| Formula | Space group | Functional | Shear modulus [GPa] |
|---|---|---|---|
| rhombohedral Ba₅Zn₇Sn₃Ir₃Rh₄ | R3, rhombohedral | ML-r²SCAN | 24.3 |
| rhombohedral Ba₂SrTh₃Al₆O₁₈ | R3̄, rhombohedral | ML-GGA-PBEsol | 94 |
| orthorhombic Hg₃Se₂Te | Imm2, orthorhombic | ML-r²SCAN+rVV10 | 12.8 |
| K3InBr6 | Pnma | ML-r²SCAN+rVV10 | 7.2 |